Estimates from a network trained on simulations for possibly hypothetical materials (not calculations)

[ML-r²SCAN with HSE06's shift] amorphous Ge30Sb40S22Se8 (remark: a learned potential made the glass; this method failed a lab check): estimated Tauc gap = 0.4 eV
[ML-r²SCAN with HSE06's shift] glassy P0.52Zr0.3La0.18OxNy (N/(N+O) = 0.71) (remark: a learned potential made the glass; this method failed a lab check): estimated Tauc gap = 3.4 eV
[ML-r²SCAN with HSE06's shift] amorphous Sn65La19Zn9As7 oxide (remark: a learned potential made the glass; this method failed a lab check): estimated Tauc gap = 2.9 eV
[ML-r²SCAN with HSE06's shift] glassy Ge0.57Ta0.2La0.13Pb0.1O1.935 (remark: a learned potential made the glass; this method failed a lab check): estimated Tauc gap = 4.7 eV
[ML-r²SCAN with HSE06's shift] glassy Ba0.5S0.5 (remark: a learned potential made the glass; this method failed a lab check): estimated Tauc gap = 3.0 eV
[ML-r²SCAN with HSE06's shift] glassy Ge38Sb8Se54 (remark: a learned potential made the glass; this method failed a lab check): estimated Tauc gap = 1.0 eV
[ML-r²SCAN with HSE06's shift] glassy P0.75Zr0.16Si0.09O2.375 (remark: a learned potential made the glass; this method failed a lab check): estimated Tauc gap = 6.0 eV
[ML-r²SCAN with HSE06's shift] glassy Al0.89Zr0.08Ta0.03O1.57 (remark: a learned potential made the glass; this method failed a lab check): estimated Tauc gap = 5.5 eV
[ML-r²SCAN with HSE06's shift] glassy Al0.93B0.07O1.5 (remark: a learned potential made the glass; this method failed a lab check): estimated Tauc gap = 5.6 eV
[ML-r²SCAN with HSE06's shift] glassy W0.58Al0.42O2.37 (remark: a learned potential made the glass; this method failed a lab check): estimated Tauc gap = 4.3 eV
[ML-r²SCAN with HSE06's shift] glassy B0.55Ge0.45O1.725 (remark: a learned potential made the glass; this method failed a lab check): estimated Tauc gap = 5.9 eV
[ML-r²SCAN with HSE06's shift] glassy Ta0.27P0.26Ti0.25Ge0.22O2.265 (remark: a learned potential made the glass; this method failed a lab check): estimated Tauc gap = 4.4 eV